Machine-learning estimates, not calculations

Calculations on Fm-3m Cu(110) on P-31c Ti6O(0001) with surrogate r2SCAN+rVV10 yield a work per unit area to separate the interface into two free surfaces of 4.1 J m-2.
Calculations on a film of hexagonal TaB2(10-12) on cubic PrMg2(111) with surrogate r2SCAN+rVV10 yield a work per unit area to separate the interface into two free surfaces of 3.2 J m-2.